# Properties predicted by machine learning for possibly hypothetical materials (not simulated directly)

compound, space group, system, theory, remark, result
HgSrS2, Pmn21, interstitial Sr, ML-HSE06, further charges may be stable, transition level ε(+/0) measured from the VBM 1.80 eV
ScB3O6, R3, interstitial O, "an ML model of the study of a defect (r²SCAN, against HSE06's band edges)", further charges may be stable, E_f(defect) at EF = (EV + EC)/2 for the most favorable chemical potentials 2.69 eV
CaNiGa2, #63, "neutral point defect V(Ni), Ni-rich", ML-r2SCAN, -, ΔEf 1.18 eV
amorphous Sn60In19Si12Zr9 oxide, -, -, ML-r²SCAN with HSE06's shift, a learned potential made the glass; this method failed a lab check, predicted E_Tauc 2.80 eV
WSiP3, P3m1, (11-20) surface, ML-r²SCAN+rVV10, -, surface formation energy 1.91 J/m^2
AlGaAs (Al content 18.75%)/InGaP (In content 37.5%) heterojunction (substrate: GaAs(001)), -, -, ML-HSE06+SOC, this method failed a lab check, valence band offset ΔEv (positive if lower in In0.375Ga0.625P) 0.33 eV
Sn3O4, P42/mbc, "Pd on O's site, in the growth that favours it most", ML-r²SCAN with HSE06 band edges, further charges may be stable, defect formation energy with EF halfway between the VBM and CBM 1.95 eV
a-Ca0.8Sc0.2O1.5/4H-SiC, -, -, ML-r²SCAN with hybrid band edges, a learned potential made the glass; this method failed a lab check, conduction-band offset ΔEc (Ca0.8Sc0.2O1.5 minus 4H-SiC) -0.14 eV
Os(0001) in contact with SiO2(0001) (quartz structure), -, -, ML-r²SCAN+rVV10 with HSE06 band edges, -, barrier height ΦBn 3.21 eV
Mg3Be gate on a-ZrO2, -, -, ML-r2SCAN, a learned potential made the glass; this method failed a lab check, EWF 3.55 eV
Pt host with Re solute at T = 750 K, -, -, ML-r2SCAN, -, ΔG_seg at grain boundaries 0.00 eV
PrZnGa2, #65, -, ML-r2SCAN, -, heat of formation -0.59 eV atom⁻¹
Cd7Ag4HgB4S16, #31, -, ML-r2SCAN, -, effective mass of holes 1.91 m₀
Zn26SnS27, #216, -, ML-r²SCAN and r²SCAN+rVV10, -, high-frequency dielectric constant ε∞ 5.80
AlGaP (Al content 12.5%)/AlAsP (P content 81.25%) heterojunction (substrate: GaAs(001)), -, -, ML-HSE06+SOC, this method failed a lab check, valence band offset ΔEv (positive if lower in AlAs0.1875P0.8125) 0.47 eV
Na3Rh3GeO8 (100), #2, from the bulk band edges, ML-HSE06, -, ionization energy 4.52 eV
ScAsO3 (0001), #182, -, ML-r²SCAN+rVV10, -, ionization energy 6.09 eV
amorphous Ti0.8Al0.2O1.9 on Ge, -, -, ML-r²SCAN with hybrid band edges, a learned potential made the glass; this method failed a lab check, conduction-band offset ΔEc (Ti0.8Al0.2O1.9 minus Ge) 1.25 eV
SiGe (Ge content 12.5%)/GaP heterojunction (substrate: In0.375Ga0.625P(001)), -, -, ML-HSE06+SOC, this method failed a lab check, conduction band offset ΔEc (positive if lower in Si0.875Ge0.125) 0.51 eV
lithium orthovanadate (112), #119, from the bulk band edges, ML-HSE06, -, ionization energy 7.61 eV
ordered CuTe0.75S0.25, #31, -, ML-r²SCAN+rVV10, -, predicted bandgap energy 0.00 eV
Mg2GaSbO6, #146, -, ML-r²SCAN+rVV10, -, bulk elastic modulus 185 GPa
non-crystalline (La2O3)0.82(Y2O3)0.12(B2O3)0.06, -, -, ML-r²SCAN+rVV10, a learned potential made the glass, formation energy -3.64 eV atom⁻¹
I41md TaAs(001) on Fm-3m Ar(110), -, -, ML-r²SCAN+rVV10 with HSE06 band edges, this method failed a lab check, barrier height ΦBn 3.30 eV
Ca3Y2O6, #139, point defect Mg(Y), ML-r²SCAN with HSE06 band edges, further charges may be stable, transition level ε(0/-) measured from the VBM 0.95 eV
Zn2AuF5, C2/c, -, ML-r²SCAN0, -, high-frequency dielectric constant ε∞ 2.60
trigonal Te(10-10) deposited on monoclinic VS4(11-1), -, -, ML-r²SCAN+rVV10, this method failed a lab check, interfacial work of separation 0.23 J/m^2
aluminum antimonide, #44, -, ML-r2SCAN, without LO-TO splitting, top zone-centre optical mode 326 cm^-1
BeSiP2, #59, -, ML-r²SCANh, -, static k value 10.0
largely disordered CuHf gate on a-ZrO2, -, -, ML-r2SCAN, a learned potential made the glass; this method failed a lab check, EWF 3.64 eV
SrScY2N4 (110), #74, -, ML-r2SCAN, -, surface formation energy 0.80 J/m^2
GaCo2, #164, -, ML-r2SCAN, -, predicted bandgap energy 0.00 eV